Estimates from a network trained on simulations for known or invented materials (not calculations)

With ML-HSE06, we obtain for a tetragonal Th2Sr3S7(101) slab [I4/mmm] (from the bulk band edges) an ionization potential (IP) of 5.62 eV.

Calculations on a rhombohedral ZnMg3S4(0001) slab [R-3m] (from the bulk band edges) with ML-r2SCAN yield an ionization potential (IP) of 6.11 eV.

Calculations on the (111) surface of RuO(NO3)2 [P4bm] (from the bulk band edges) with ML-HSE06 yield an ionization potential (IP) of 8.22 eV.

Calculations on a rhombohedral Mg2NdSbO6(21-31) slab [R-3] (from the bulk band edges) with ML-r²SCAN+U (remark: 4f levels left out) yield an ionization potential (IP) of 6.62 eV.

Calculations on a rhombohedral GaGd3O6(22-43) slab [R-3] (from the bulk band edges) with ML-r2SCAN yield an ionization potential (IP) of 5.40 eV.

With ML-HSE06, we obtain for a weberite-type NbPr3O7(101) slab (from the bulk band edges) (remark: 4f levels left out) an ionization potential (IP) of 6.84 eV.

With ML-HSE06, we obtain for a tetragonal AlGa3N4(110) slab [I-42m] (from the bulk band edges) an ionization potential (IP) of 6.64 eV.

With ML-r2SCAN, we obtain for an orthorhombic Cd3Cs4Cl10(001) slab [Cmce] (from the bulk band edges) an ionization potential (IP) of 7.02 eV.

With ML-HSE06, we obtain for a monoclinic Mn2UBaRb2Br12(20-3) slab [Cm] (from the bulk band edges) an ionization potential (IP) of 6.93 eV.

Calculations on a trigonal GaMgGeN3(11-20) slab [P3m1] (from the bulk band edges) with ML-HSE06 yield an ionization potential (IP) of 5.75 eV.

Calculations on a monoclinic V2Ca2O7(001) slab [P21] (from the bulk band edges) with ML-HSE06 yield an ionization potential (IP) of 8.41 eV.

With ML-r²SCAN+rVV10, we obtain for an orthorhombic Bi3PS6(130) slab [Cmc21] (from the bulk band edges) an ionization potential (IP) of 5.60 eV.